Rough figures, taken from calculations and perturbed at random

Within approximate HSE06, W at a Hf site next to an O vacancy in monoclinic HfO2 is found to have a +2/+1 transition level relative to the CBM (downward) of 2.58 eV.